Approximate values: calculated results with some random noise added.

Based on approximate r2SCAN+rVV10 with HSE06 band edges, the Schottky barrier to the valence band for the W (100)/monolayer ZrSe2 junction (remark: this method failed a lab check: a barrier's change between two contacts, against spectra) is estimated at 0.83 eV.
With approximate r2SCAN+rVV10 with HSE06 band edges, the Schottky barrier to the valence band for P-31m Ta2N(11-2-1) on P-6m2 InSe(0001) (remark: this method failed a lab check: a barrier's change between two metals on one substrate) is about 0.16 eV.
If you need the Schottky barrier to the valence band for the Mg (10-10)/monolayer WS2 junction (remark: this method failed a lab check: a barrier's change between two contacts, against spectra), approximate r2SCAN+rVV10 with HSE06 band edges gives about 2.0 eV.
The entry for cubic La (100)/cubic CaSe (100) (remark: this method failed a lab check: a barrier's change between two metals on one substrate) records the approximate r2SCAN+rVV10 with HSE06 band edges Schottky barrier to the valence band as 2.84 eV.
For Ga2AsP (001) covered by ScPt3 (remark: this method failed its lab check), the approximate r2SCAN with HSE06 band edges Schottky barrier to the valence band is about 1.12 eV.
Evaluating the Schottky barrier to the valence band for tetragonal Zr3Si (100)/orthorhombic SrBi2Ta2O9 (100) (remark: this method failed a lab check: a barrier's change between two metals on one substrate) with approximate r2SCAN+rVV10 with HSE06 band edges gives 2.82 eV.
Approximate r2SCAN+rVV10 with HSE06 band edges Schottky barrier to the valence band for rock-salt ThSe (100)/monoclinic As2Te3 (100) (remark: this method failed a lab check: a barrier's change between two metals on one substrate): about 1.09 eV.
For reference, the approximate r2SCAN with HSE06 band edges Schottky barrier to the valence band for ZrCo2 on Si(111) (remark: this method failed its lab check) is about 0.79 eV.
